Neural-network predictions for materials that may not exist:

* SeBr in C2/m: ML-r²SCAN ε∞ (r2SCAN) 6.90
* Mn9Co8SiAl18 in C2/m, #12: ML-r²SCAN incompressibility 129 GPa
* two-layer AgSe slab: ML-r2SCAN+rVV10 (remark: this method failed a lab check) ideal work of separation 0.383 J/m2
* double perovskite Sr2MgMoO6 in I4/m, #87, lanthanum on the strontium site: ML-HSE06 (remark: further charges may be stable) (+/0) donor level above the valence band 3.07 eV